Surrogate-model predictions

Within ML-estimated HSE06, Ca substituting for Hf with interstitial N as its nearest neighbour in monoclinic HfO2 is found to have a binding energy (positive if they attract) (Fermi level at the host's own trapped hole's level) of 1.04 eV.